ML estimates for materials that may not exist (not calculations)

At the ML-r2SCAN on a learned potential's paths level, Rb migration by the vacancy mechanism in RbK2AsO4 [I-42m] (charge: 2, path: the easiest) shows a diffusion energy barrier of 0.7 eV.

According to ML-r2SCAN on a learned potential's paths, Ru vacancy hopping in hexagonal VRu7 [P-6m2] (path: the easiest) has a diffusion energy barrier of 1.9 eV.

According to ML-r2SCAN on a learned potential's paths, Y vacancy hopping in tetragonal BaYAu [P4/nmm] (path: the easiest) has a diffusion energy barrier of 1.0 eV.

According to ML-r2SCAN on a learned potential's paths, Ga interstitial migration in orthorhombic Y3Ga4 [Cmcm] (path: the easiest) has a diffusion energy barrier of 0.6 eV.

At the ML-r2SCAN on a learned potential's paths level, Mg interstitial migration in orthorhombic Mg3SiO [Imma] (ion charge: 2, path: the easiest) shows a diffusion energy barrier of 0.1 eV.

According to ML-r2SCAN+rVV10 on a learned potential's paths, Cd interstitial migration in orthorhombic Cd3SeS2 [Cmc2_1] (ion charge: 1, path: the easiest) has a diffusion energy barrier of 0.4 eV.

According to ML-HSE06 on a learned potential's paths, Ca vacancy hopping in trigonal CaSnMoO6 [P-31c] (ion charge: 2, path: the easiest) has a diffusion energy barrier of 2.2 eV.

According to ML-HSE06 on a learned potential's paths, Ir interstitial migration in rhombohedral Li6TlIrO6 [R-3m] (ion charge: 2, path: the easiest) has a diffusion energy barrier of 1.2 eV.

At the ML-r2SCAN on a learned potential's paths level, Pd interstitial migration in orthorhombic CePdGa [Pnma] (path: the easiest) shows a diffusion energy barrier of 0.5 eV.

According to ML-r2SCAN on a learned potential's paths, S interstitial migration in cubic IrGeS [P2_13] (path: the easiest) has a diffusion energy barrier of 0.8 eV.

According to ML-HSE06 on a learned potential's paths, S migration by the interstitial mechanism in Y2Mn2S7 [Fd-3m] (path: the easiest) has a diffusion energy barrier of 0.5 eV.

At the ML-r2SCAN on a learned potential's paths level, Cr migration by the interstitial mechanism in Ta8Mn3Cr2Mo3 [P4/mmm] (path: the easiest) shows a diffusion energy barrier of 0.5 eV.

At the ML-r2SCAN on a learned potential's paths level, O vacancy hopping in tetragonal TbCrO4 [I4_122] (ion charge: -2, path: the easiest) shows a diffusion energy barrier of 0.6 eV.

At the ML-r2SCAN+rVV10 on a learned potential's paths level, P interstitial migration in cubic MgCd7Cu2P14 [P2_13] (path: the easiest) shows a diffusion energy barrier of 0.9 eV.

At the ML-HSE06 on a learned potential's paths level, Sr migration by the vacancy mechanism in SrAl2O4 [P21/m] (charge: 2, path: the easiest) shows a diffusion energy barrier of 1.4 eV.

At the ML-r2SCAN on a learned potential's paths level, Y vacancy hopping in tetragonal Y5ZnGe2 [I4/mcm] (path: the easiest) shows a diffusion energy barrier of 0.7 eV.

According to ML-r2SCAN on a learned potential's paths, C migration by the vacancy mechanism in Ti2Mn2C3 [C2/m] (path: the easiest) has a diffusion energy barrier of 2.6 eV.

According to ML-HSE06 on a learned potential's paths, O vacancy hopping in orthorhombic SnSi23O48 [Cmmm] (ion charge: -2, path: the easiest) has a diffusion energy barrier of 2.0 eV.

At the ML-r2SCAN on a learned potential's paths level, Zn vacancy hopping in monoclinic Zn6Hg4Ge5S15 [P2/m] (path: the easiest) shows a diffusion energy barrier of 1.1 eV.

At the ML-HSE06 on a learned potential's paths level, Ca interstitial migration in orthorhombic Ca3SiO [Imma] (ion charge: 2, path: the easiest) shows a diffusion energy barrier of 0.2 eV.

According to ML-r2SCAN on a learned potential's paths, Ru interstitial migration in cubic CuRu [Pm-3m] (path: the easiest) has a diffusion energy barrier of 0.4 eV.

At the ML-HSE06 on a learned potential's paths level, Br vacancy hopping in triclinic C15H13BrO5S [P-1] (ion charge: 2, path: the easiest) shows a diffusion energy barrier of 1.0 eV.

According to ML-r2SCAN on a learned potential's paths, Mg migration by the vacancy mechanism in Mg2ZrO4 [P4122] (charge: 2, path: the easiest) has a diffusion energy barrier of 0.8 eV.

According to ML-r2SCAN on a learned potential's paths, Ca migration by the vacancy mechanism in Ca5TaN5 [Pbcm] (charge: 2, path: the easiest) has a diffusion energy barrier of 1.0 eV.

According to ML-r2SCAN on a learned potential's paths, Ni vacancy hopping in orthorhombic FeNi4Rh [Amm2] (path: the easiest) has a diffusion energy barrier of 1.1 eV.

According to ML-HSE06 on a learned potential's paths, Hg vacancy hopping in triclinic In3SiHg3P3Se4 [P-1] (ion charge: 2, path: the easiest) has a diffusion energy barrier of 0.8 eV.

According to ML-r2SCAN on a learned potential's paths, La migration by the vacancy mechanism in La [Im-3m] (path: the easiest) has a diffusion energy barrier of 0.3 eV.

At the ML-r2SCAN on a learned potential's paths level, Cr vacancy hopping in cubic Cr3Al [Pm-3n] (path: the easiest) shows a diffusion energy barrier of 1.1 eV.

According to ML-r2SCAN on a learned potential's paths, Ir migration by the vacancy mechanism in AuIr [P4/mmm] (path: the easiest) has a diffusion energy barrier of 2.0 eV.

At the ML-r2SCAN on a learned potential's paths level, Mg interstitial migration in rhombohedral MgTiO3 [R3c] (ion charge: 2, path: the easiest) shows a diffusion energy barrier of 1.8 eV.

At the ML-HSE06 on a learned potential's paths level, C interstitial migration in monoclinic K4(CO3)2·3H2O [C2/c] (ion charge: 2, path: the easiest) shows a diffusion energy barrier of 0.7 eV.

At the ML-r2SCAN on a learned potential's paths level, S vacancy hopping in hexagonal SrS [P6_3mc] (ion charge: -2, path: the easiest) shows a diffusion energy barrier of 1.2 eV.